Estimates for ideal, clean interfaces

ML-predicted r2SCAN+rVV10 run on SnF3(110) on KLaS2(10-14) finished: separation work = 0.49 J/m²
ML-predicted r2SCAN+rVV10 run on cubic La(100) on HfGe2(010) finished: separation work = 3.07 J/m²
ML-predicted r2SCAN+rVV10 run on hexagonal NbN(10-12) on Ag3Sn(001) finished: separation work = 2.7 J/m²
ML-predicted r2SCAN+rVV10 run on Al(111) on Pd2Ge(11-21) finished: separation work = 2.64 J/m²
ML-predicted r2SCAN+rVV10 run on FeCo(110) on ZnGa2O4(110) (remark: this method failed a lab check: work of separation) finished: separation work = 1.86 J/m²
ML-predicted r2SCAN+rVV10 run on Ti5Si3(10-11) on In(101) finished: separation work = 2.29 J/m²
ML-predicted r2SCAN+rVV10 run on BaSnF6(10-10) on CaO2(001) finished: separation work = 0.37 J/m²
ML-predicted r2SCAN+rVV10 run on Pm-3m CoAl(110) on R-3m RbHoSe2(10-11) (remark: this method failed a lab check: work of separation) finished: separation work = 0.82 J/m²